A fitted model's guesses for materials that may not exist (not calculations)

According to ML-r2SCAN, rhombohedral V<sub>2</sub>Ru<sub>3</sub>Ge<sub>2</sub> [R3m] has an E<sub>f</sub> of -0.43 eV/atom.

At the ML-r2SCAN level, amorphous SiO<sub>2</sub>/HfO<sub>2</sub> with a mixed-oxide dipole layer (75% Li, 25% Ge) (remark: a learned potential made the glass; this method failed a lab check; the HfO2 is largely crystalline) shows a threshold voltage shift of -0.713 V.

According to ML-r2SCAN, cubic LiPt<sub>3</sub>Pb<sub>2</sub> [Pn-3m] has an electrical resistivity at 300 K of 28.8 μΩ-cm.

According to ML-G0W0 with spin-orbit coupling, rhombohedral MgAl<sub>2</sub>SbAsSe<sub>4</sub> [R-3m] has a predicted energy band gap of 1.48 eV.

At the ML-r2SCAN level, amorphous Hf37Fe35Sc28 oxide (remark: a learned potential made the glass) shows a low-frequency dielectric constant of 18.8.

According to ML-r2SCAN, H in the Ni matrix (T = 450 K) has a GB segregation free energy of -0.31 eV.

At the ML-r2SCAN with hybrid band edges level, the a-B<sub>0.8</sub>Sr<sub>0.2</sub>O<sub>1.4</sub>–GaN interface (remark: a learned potential made the glass; this method failed a lab check) shows an electron barrier height of 3.55 eV.

According to ML-r2SCAN+rVV10, Cu<sub>3</sub>Au (111) on top of polar orthorhombic hafnia-structured HfO<sub>2</sub> (100) (remark: this method failed a lab check) has a work of separation (WoS) of 0.88 J m-2.